Estimated by a model fitted to DFT

Formula; Space group; Case; Theory; Result
corundum (Al₂O₃); -; arsenic–nitrogen defect pair (As_Al–N_O); estimated hybrid DFT (HSE06); E_bind (energy released on pairing) for n-type limit, E_F = E_c -0.66 eV
2H-MoS₂; P6₃/mmc; fluorine–hafnium defect pair (F_S–Hf_Mo); surrogate hybrid DFT (HSE06); E_bind (energy released on pairing) for F_S[+] + Hf_Mo[-] -> (F_S-Hf_Mo)[0] 1.32 eV
ZrHfO₄; Pc; aluminum–magnesium defect pair (Al_Hf–Mg_Zr), ordered alloy; ML-predicted hybrid DFT (HSE06); E_bind (energy released on pairing) for Al_Hf[-] + Mg_Zr[2-] -> (Al_Hf-Mg_Zr)[3-] -0.1 eV
monoclinic HfO₂; P2₁/c; yttrium–vacancy defect pair (Y_Hf–V_Hf); estimated hybrid DFT (HSE06); E_bind (energy released on pairing) for Y_Hf[-] + V_Hf[+] -> (Y_Hf-V_Hf)[0] 0.67 eV
AlN; -; pair made of a lutetium-on-aluminum substitution and vanadium in an interstitial position; ML-estimated hybrid DFT (HSE06); E_bind (energy released on pairing) for Lu_Al[0] + vanadiumᵢ[3+] -> (Lu_Al-vanadiumᵢ)[3+] 0.27 eV
monoclinic ZrO2; P21/c; S on O's site next to Si on Zr's site; estimated hybrid DFT (HSE06); E_bind (energy released on pairing) for n-type limit, E_F = E_c 0.79 eV
bixbyite In₂O₃; Ia-3; scandium–scandium defect pair (Sc_In–Sc_In); ML-predicted hybrid DFT (HSE06); E_bind (energy released on pairing) for Sc_In[0] + Sc_In[+] -> (Sc_In-Sc_In)[+] 0.22 eV
tetragonal TiSrO₃; -; copper–lanthanum defect pair (Cu_Ti–La_Sr); ML-hybrid DFT (HSE06); E_bind (energy released on pairing) for neutral pair from neutral constituents 2.89 eV